# ML estimates for real and hypothetical materials (not calculations)

[ML-HSE06] zinc aluminum selenide (space group P-42m): clamped-ion dielectric permittivity ε(∞) = 5.6
[ML-r2SCAN] ordered Al0.5In0.5Te (space group P2_1): clamped-ion dielectric permittivity ε(∞) = 10